Approximate values from a learned model for possibly hypothetical materials:

YAlB2O6 in C2/c
functional: ML-r²SCAN+U
electron effective mass: 1.82 mₑ

TaNb₃Sb₈Cl₃₂ in C2/m
functional: ML-r²SCAN+rVV10
electron effective mass: 6.6 mₑ

SrCuAlSi₂S₇ in P3₁
functional: ML-r2SCAN
electron effective mass: 0.78 mₑ

KBa₂SiO₄F in I4/mcm
functional: ML-r2SCAN
electron effective mass: 0.87 mₑ

AgPbF₅ (silver lead fluoride) in C2/c
functional: ML-r2SCAN
electron effective mass: 0.65 mₑ

Na₂Sr₃PaSe₆ (sodium strontium protactinium selenide) in C2/m
functional: ML-r²SCAN+rVV10
electron effective mass: 4.4 mₑ

Rb₃CuAg₂AuCl₈ in P1
functional: ML-r²SCAN+rVV10
electron effective mass: 8.0 mₑ

Pr₃SO₆Cl₃ in P6₃/m
functional: ML-r2SCAN
electron effective mass: 1.70 mₑ

TlH₂F in Pmmn
functional: ML-r²SCAN+rVV10
electron effective mass: 0.44 mₑ

RbRa₂I₅ (rubidium radium iodide) in Immm
functional: ML-r²SCAN+rVV10
electron effective mass: 0.52 mₑ

RbNaTa2Cl12 in I4/m
functional: ML-r2SCAN
electron effective mass: 4.5 mₑ

ordered Li₀.₇₅K₀.₂₅I in Cmmm
functional: ML-r²SCAN+rVV10
electron effective mass: 0.38 mₑ

C10H10O4 in P-1
functional: ML-r²SCAN+rVV10
electron effective mass: 4.1 mₑ

Lu₂MgNiO₆ (lutetium magnesium nickel oxide) in P2₁/c
functional: ML-r²SCAN+U
electron effective mass: 3.2 mₑ

Cs₆Sn₂O₅ (cesium tin oxide) in P-1
functional: ML-r2SCAN
electron effective mass: 1.34 mₑ

As₂H₈C₄NO₄ in P1
functional: ML-r²SCAN+rVV10
electron effective mass: 3.3 mₑ

Bi(LiF₄)₂ in C2/m
functional: ML-r2SCAN
electron effective mass: 8.9 mₑ

ordered Sr₀.₈Ca₀.₂F₂ in I4/m
functional: ML-r2SCAN
electron effective mass: 0.55 mₑ

SrYAgTe₂S in Cmcm
functional: ML-HSE06 with spin–orbit coupling
electron effective mass: 0.53 mₑ

Fr3Sb in Fm-3m
functional: ML-r2SCAN
electron effective mass: 0.161 mₑ

Na₂PuSbTe₄ in P2/m
functional: ML-r²SCAN+rVV10
electron effective mass: 11.2 mₑ

KLiTiCl₆ (potassium lithium titanium chloride) in C2
functional: ML-r²SCAN+rVV10
electron effective mass: 12.8 mₑ

Na₂Ba₂O₃ (sodium barium oxide) in R-3m
functional: ML-r²SCAN+rVV10
electron effective mass: 0.64 mₑ

Na2HgSnF8 in P2/m
functional: ML-r2SCAN
electron effective mass: 0.73 mₑ